Estimates for ideal, clean interfaces

Crystal & Theory & Work of separation [J/m²] \\
\hline
orthorhombic Bi$_2$SiO$_5$(110) deposited on cubic CaS(100) & surrogate r2SCAN+rVV10 & 0.87 \\
C15 NdMg$_2$(110) deposited on cubic LiZn(110) & surrogate r2SCAN+rVV10 & 1.77 \\